Surrogate-model predictions

| formula | theory | remark | work of separation [J/m²] |
|---|---|---|---|
| NiB(010) [Cmcm]/Xe(110) [Fm-3m] | ML-r2SCAN+rVV10 | this method failed a lab check: work of separation | 0.2 |